TiNbO₄ [No. 119] by ML-DFT (r2SCAN) -> formation energy -3.03 eV/atom
NbGa₃ on top of gallium antimonide (110) by ML-DFT (r2SCAN) -> interface energy 1.13 J/m²